Surrogate-model predictions

wurtzite AlN, C substituting for N paired with a Fe atom at an interstitial site
functional: ML-HSE06
fixed-charge binding energy (q = +2): 1.83 eV

hexagonal BN, nearest-neighbour configuration of Cl substituting for N and a vacancy left by a missing B atom
functional: ML-estimated HSE06
binding energy (positive if they attract) (Cl_N(+1) + v_B(-1) → Cl_N–v_B(0)): 6.65 eV

wurtzite GaN, complex of O substituting for N and the Cr interstitial at nearest-neighbour separation
functional: ML-estimated HSE06
binding energy (positive if they attract) (O_N(+1) + Cr_i(+3) → O_N–Cr_i(+4)): -1.79 eV

β-Ga2O3, Lu_Ga substitutional defect and interstitial K on neighbouring sites
functional: ML-HSE06
binding energy for E_F pinned at the conduction band's bottom: 0.09 eV

4H-SiC, Hf on the Si sublattice directly beside F at a site normally held by C
functional: ML-predicted HSE06
association energy for F_C(+3) + Hf_Si(0) → F_C–Hf_Si(+3): 0.86 eV

monoclinic HfO2 (P21/c), Na on Hf's site next to Zr on Hf's site
functional: estimated HSE06
binding energy (Fermi level at mid-gap): 0.07 eV

InGaZnO4 (P2/m), complex of Hf on the Zn site and substitutional O on the Zn sublattice, an ordered alloy
functional: estimated HSE06
binding energy of the pair in charge state 0: 2.09 eV

rutile SnO2 (P42/mnm), F occupying one O site adjacent to one Co atom in an interstitial position
functional: estimated HSE06
Fermi-level-dependent binding energy at the conduction band's bottom: -0.28 eV

α-Al2O3, single Be interstitial with the C interstitial as its nearest neighbour
functional: ML-predicted HSE06
pair binding energy for a Fermi level at mid-gap: 1.45 eV

quartz-type GeO2, S on O's site next to Si on O's site
functional: ML-estimated HSE06
binding energy (positive if they attract) (between neutral defects): 1.14 eV

anatase TiO2 (I41/amd), nearest-neighbor pair of Zr replacing a Ti atom and substitutional Si on the Ti sublattice
functional: ML-estimated HSE06
neutral-state association energy: 0.01 eV

zincite (ZnO), complex of Cl replacing an O atom and P on the O site
functional: ML-predicted HSE06
fixed-charge binding energy (q = +2): -0.28 eV

β-Si3N4, Ca on Si's site next to Ca on Si's site
functional: ML-predicted HSE06
charge-neutral pair binding energy: 1.84 eV

zinc-blende ZnSe (F-43m), Ba on the Zn sublattice with an extra C atom between lattice sites as its nearest neighbour
functional: estimated HSE06
binding energy for all-neutral constituents: 0.36 eV

SiGe, ordered as zinc blende (the real alloy is random), nearest-neighbor pair of interstitial Li and a Ge_i interstitial
functional: surrogate HSE06
binding energy (positive if they attract) (between neutral defects): 0.45 eV

α-quartz SiO2, first-neighbour pair formed by the I_O substitutional defect and substitutional C on the Si site
functional: ML-estimated HSE06
charge-neutral pair binding energy: 1.97 eV